Q: What does ML-r²SCAN give for Ga₁₈Hf₃Ir₈NbTa₃ [Pm, no. 6]?
A: The elastic modulus c44 is 75.2 GPa.

Q: What does ML-r²SCAN give for Au₆BaGa₂ [P4/mmm, no. 123]?
A: The optical dielectric constant (real part, 633 nm) is -10.0.